# Surrogate-model predictions for known or invented materials

ML-DFT (r2SCAN) run on trigonal AuZrHf2 (P-3m1, trigonal) finished: incompressibility = 122 GPa
ML-DFT (r2SCAN) run on orthorhombic MgAgB2PdPt (P212121, orthorhombic) finished: incompressibility = 152 GPa